crystal	theory	remark	Φ_Bn [eV]
P6/mmm HfB2(11-20) on Fm-3m MgSe(100)	ML-r2SCAN+rVV10 with HSE06 band edges	this method failed a lab check	0.7
PrPt2(100) (Fd-3m)/Ba3As14(001) (P21/c) stack	ML-r2SCAN+rVV10 with HSE06 band edges	this method failed a lab check; 4f levels left out	0.8
TiSi2(010) (Cmcm)/LiNbO3(11-20) (R3c) stack, lattice match 2	ML-r2SCAN+rVV10 with HSE06 band edges	this method failed a lab check	0.7
Au(111) (Fm-3m)/MoO3(100) (Pnma) stack	ML-r2SCAN+rVV10 with HSE06 band edges	this method failed a lab check	0.3
P42/mnm TaO2(110) on P-3m1 CaZn2P2(0001)	ML-r2SCAN+rVV10 with HSE06 band edges	this method failed a lab check	0.8
BaAg5(11-21) (P6/mmm)/Mg3Sb2(0001) (P-3m1) stack	ML-r2SCAN+rVV10 with HSE06 band edges	this method failed a lab check	0.2
Pd3S(001) (Cmcm)/AgTaF6(001) (P42/mcm) stack	ML-r2SCAN+rVV10 with HSE06 band edges	this method failed a lab check	2.4
CuAl2(110) (I4/mcm)/BiOF(001) (P4/nmm) stack	ML-r2SCAN+rVV10 with HSE06 band edges	this method failed a lab check	0.2
NdMg2(100) (Fd-3m)/BaAu2O4(112) (I41/a) stack	ML-r2SCAN+rVV10 with HSE06 band edges	this method failed a lab check; 4f levels left out	0.9
NbGe2(0001) (P6222)/YAlO3(100) (Pnma) stack	ML-r2SCAN+rVV10 with HSE06 band edges	this method failed a lab check	3.1
P42/mnm RuO2(100) on F-43m YNiSb(110)	ML-r2SCAN+rVV10 with HSE06 band edges	this method failed a lab check	0.4
WC(10-10) (P-6m2)/ScNiBi(100) (F-43m) stack	ML-r2SCAN+rVV10 with HSE06 band edges	this method failed a lab check	0.3
Mo3Te4(10-11) (R-3)/ZnSiAs2(100) (I-42d) stack	ML-r2SCAN+rVV10 with HSE06 band edges	this method failed a lab check	1.3
Fm-3m Pb(100) on P41212 TeO2(100)	ML-r2SCAN+rVV10 with HSE06 band edges	this method failed a lab check	1.5
Pd7Se4(010) (P21212)/ZnPtF6(01-12) (R-3) stack	ML-r2SCAN+rVV10 with HSE06 band edges	this method failed a lab check	0.9
MoO2(10-1) (P21/c)/InN(11-20) (P63mc) stack	ML-r2SCAN+rVV10 with HSE06 band edges	this method failed a lab check	-0.8